Approximate values from a learned model for known or invented materials (not simulated directly)

Task: estimate the ML-r2SCAN with HSE06 band edges result for Cr on O's site in CaSO4 (Cmcm) (in the growth that favours it most) (remark: further charges may be stable).
Answer: formation energy with Fermi level in mid gap 4.8 eV

Task: estimate the ML-r2SCAN with HSE06 band edges result for a native O interstitial (O_i) in NbO(AsO4) (P4/n, #85) (optimal growth conditions for forming the defect) (remark: further charges may be stable).
Answer: formation energy with Fermi level in mid gap 2.7 eV

Q: What does an ML model of the study of a defect (r2SCAN, against HSE06's band edges) give for a F dopant on an O site (FO) in K2O (Fm-3m, #225) (remark: further charges may be stable)?
A: The defect's formation energy in mid-gap, under the growth that favours it is 0.0 eV.

Task: estimate the ML-r2SCAN with HSE06 band edges result for a P dopant on a S site (PS) in TlLaS2 (R-3m, #166) (optimal growth conditions for forming the defect) (remark: further charges may be stable).
Answer: formation energy with Fermi level in mid gap 0.8 eV

Task: estimate the ML model of the study of a defect (r2SCAN, against HSE06's band edges) result for an In dopant on a Ga site (InGa) in GaAl2P3 (Cc, #9) (remark: further charges may be stable).
Answer: defect's formation energy in mid-gap, under the growth that favours it 0.1 eV

Task: estimate the ML-r2SCAN+rVV10 with HSE06 band edges result for interstitial Cd in MgCd3S4 (P-43m) (in the growth that favours it most) (remark: further charges may be stable).
Answer: formation energy with Fermi level in mid gap 1.0 eV

Q: What does ML-r2SCAN+rVV10 with HSE06 band edges give for C on S's site in PbS2 (Pa-3) (in the growth that favours it most) (remark: further charges may be stable)?
A: The formation energy with Fermi level in mid gap is 3.0 eV.

Task: estimate the ML-r2SCAN with HSE06 band edges result for a Zn dopant on an In site (ZnIn) in In2AlAs3 (Imm2, #44) (optimal growth conditions for forming the defect) (remark: further charges may be stable).
Answer: formation energy with Fermi level in mid gap 0.1 eV